# Properties predicted by machine learning for materials that may not exist (not first-principles results)

crystal  space group  theory  optical reflectivity R at 650 nm [%]
Ca<sub>2</sub>Co<sub>2</sub>W<sub>3</sub>Si<sub>4</sub>  Fmmm, orthorhombic  ML-DFT-r2SCAN  50.3
Sc<sub>6</sub>B<sub>2</sub>ON  Fm-3m, cubic  ML-DFT-r2SCAN  45.5
Sr<sub>4</sub>Y<sub>3</sub>ZnSiPt<sub>3</sub>  P4/nmm, tetragonal  ML-DFT-r2SCAN  50.6
Ca2MgSi5  Pbam  ML-DFT-r2SCAN  55.7
Ba<sub>2</sub>La<sub>6</sub>Sc<sub>6</sub>Al<sub>3</sub>ZnIn<sub>12</sub>  R3m, rhombohedral  ML-DFT-r2SCAN  56.4
Ti<sub>2</sub>MnNb<sub>2</sub>In<sub>2</sub>Rh  Cmcm, orthorhombic  ML-DFT-r2SCAN  57.0
CeFe5Al2  Pbam  ML-DFT-r2SCAN  59.3
La3Nb2Al7Ga4Fe  Pmmn  ML-DFT-r2SCAN  54.6
NbVC14  Cmmm  ML-DFT-r2SCAN  38.5
Ru<sub>3</sub>As<sub>2</sub>  P-3m1, trigonal  ML-DFT-r2SCAN  48.7
Zr<sub>2</sub>Sc<sub>4</sub>Si<sub>5</sub>  Imma, orthorhombic  ML-DFT-r2SCAN  50.2
Ba2Ni2Zn3  C2/m  ML-DFT-r2SCAN  55.6
Pr4AsTe2Se  P2/m  ML-r2SCAN+rVV10  18.6
Y5Os2Ca  I4/mcm  ML-DFT-r2SCAN  52.9
Sr<sub>3</sub>MgCo  Pm-3m, cubic  ML-DFT-r2SCAN  59.6
SrCuP<sub>2</sub>  P4/nmm, tetragonal  ML-DFT-r2SCAN  63.8
ZnGa<sub>4</sub>Bi  C2/m, monoclinic  ML-DFT-r2SCAN  70.2
AlTiIr<sub>6</sub>  P4/mmm, tetragonal  ML-DFT-r2SCAN  57.2
Ti<sub>4</sub>InAlNb<sub>2</sub>  P-6m2, hexagonal  ML-DFT-r2SCAN  54.8
ZrRhAl  Imma, orthorhombic  ML-DFT-r2SCAN  56.8
Mn<sub>4</sub>Fe<sub>6</sub>Ni<sub>2</sub>Pd<sub>9</sub>Pt<sub>3</sub>  C2/m, monoclinic  ML-DFT-r2SCAN  60.7
La<sub>2</sub>PdZn<sub>5</sub>  P4/mbm, tetragonal  ML-DFT-r2SCAN  63.7
ZnPd<sub>2</sub>Au  P4/mmm, tetragonal  ML-DFT-r2SCAN  61.2
Y2MnAgN  P4/mmm  ML-DFT-r2SCAN  41.6
Al<sub>4</sub>Ni<sub>2</sub>IrPt  P4/nmm, tetragonal  ML-DFT-r2SCAN  52.8
Ag2InAl2  P4/mbm  ML-DFT-r2SCAN  79.6
ScGa<sub>3</sub>Cu<sub>9</sub>  C2/m, monoclinic  ML-DFT-r2SCAN  69.9
Fe5Rh2Pd3  C2/m  ML-DFT-r2SCAN  60.7
Zr4SnSb  P4/mcc  ML-DFT-r2SCAN  53.2
Mg2Ag7Si2  Imm2  ML-DFT-r2SCAN  65.5
LaGa<sub>2</sub>Bi  P2<sub>1</sub>/m, monoclinic  ML-r2SCAN+rVV10  59.6
Zr<sub>4</sub>PdZn  P4/mmm, tetragonal  ML-DFT-r2SCAN  58.8